Estimated by a model fitted to DFT

## Ga2Te5(100) (I4/m) covered by Ba2ZnBi2(110) (Ibam)
ML-predicted r²SCAN+rVV10 results
work of separation: 0.84 J m⁻²

## Rb2O(111) (Fm-3m) covered by Sc5Ge3(0001) (P63/mcm)
ML-predicted r²SCAN+rVV10 results
remark: this method failed a lab check: work of separation
work of separation: 1.74 J m⁻²

## BaTiO3(11-20) (R3m) covered by V3B2(100) (P4/mbm)
ML-predicted r²SCAN+rVV10 results
remark: this method failed a lab check: work of separation
work of separation: 3.01 J m⁻²

## NiSb(10-11) (P63/mmc) covered by As(0001) (R-3m)
ML-predicted r²SCAN+rVV10 results
work of separation: 1.18 J m⁻²

## ZnGa2O4(100) (Fd-3m) covered by PtAs2(100) (Pa-3)
ML-predicted r²SCAN+rVV10 results
work of separation: 1.65 J m⁻²

## LaOS(201) (Cmce) covered by SrS2(112) (I4/mcm)
ML-predicted r²SCAN+rVV10 results
work of separation: 0.84 J m⁻²

## ZnF2(100) (P42/mnm) covered by YB4(100) (P4/mbm)
ML-predicted r²SCAN+rVV10 results
remark: this method failed a lab check: work of separation
work of separation: 1.23 J m⁻²

## RuSe2(100) (Pa-3) covered by Ag2BaS2(10-11) (P-3m1)
ML-predicted r²SCAN+rVV10 results
work of separation: 0.6 J m⁻²

## SrRuO3(100) (Pnma) covered by CuAu3(110) (Pm-3m)
ML-predicted r²SCAN+rVV10 results
work of separation: 1.99 J m⁻²

## La(111) on top of CaWO4(001)
ML-predicted r²SCAN+rVV10 results
remark: this method failed a lab check: a work of adhesion's change between two substrates
work of separation: 1.16 J m⁻²

## YOF(0001) (R-3m) covered by YGe(010) (Cmcm)
ML-predicted r²SCAN+rVV10 results
remark: this method failed a lab check: work of separation
work of separation: 0.75 J m⁻²

## ScAlN2(110) (Pmc21) [wurtzite (10-10)] covered by CaNb2O4(011) (Pbcm)
ML-predicted r²SCAN+rVV10 results
work of separation: 2.35 J m⁻²

## NbC(100) (Fm-3m) covered by Nb4O5(201) (P42/nmc)
ML-predicted r²SCAN+rVV10 results
work of separation: 1.62 J m⁻²

## Sr2TiO4(110) (I4/mmm) covered by Zr(0001) (P63/mmc)
ML-predicted r²SCAN+rVV10 results
remark: this method failed a lab check: work of separation
work of separation: 2.19 J m⁻²

## Cmcm NiB(010) on Im-3m Mo(110)
ML-predicted r²SCAN+rVV10 results
work of separation: 4.43 J m⁻²

## RbSmSe2(10-14) (R-3m) covered by ScRh3(100) (Pm-3m)
ML-predicted r²SCAN+rVV10 results
remark: this method failed a lab check: work of separation
work of separation: 1.68 J m⁻²

## CaAg(111) (Cmcm) covered by Mo2N(001) (I41/amd)
ML-predicted r²SCAN+rVV10 results
work of separation: 1.89 J m⁻²

## Na(110) on top of LiTaO3(11−20)
ML-predicted r²SCAN+rVV10 results
remark: this method failed a lab check: a work of adhesion's change between two substrates
work of separation: 0.99 J m⁻²

## HoS(100) (Fm-3m) covered by Nb(110) (Im-3m)
ML-predicted r²SCAN+rVV10 results
work of separation: 2.22 J m⁻²

## BP(111)B (F-43m) covered by GaS(0001) (P63/mmc)
ML-predicted r²SCAN+rVV10 results
work of separation: 0.24 J m⁻²

## AuSn(0001) (P63/mmc) covered by TiRe(111) (Pm-3m)
ML-predicted r²SCAN+rVV10 results
work of separation: 4.43 J m⁻²

## C2/c LuNbO4(22-1) on P-3m1 PtS2(0001)
ML-predicted r²SCAN+rVV10 results
work of separation: 0.51 J m⁻²

## Rh(110) (Fm-3m) covered by Y2BiO2(101) (I4/mmm)
ML-predicted r²SCAN+rVV10 results
work of separation: 2.48 J m⁻²

## Y(0001) on top of C54-structured TiSi2(001)
ML-predicted r²SCAN+rVV10 results
remark: this method has passed no lab check, and failed one on pairs that react
work of separation: 2.86 J m⁻²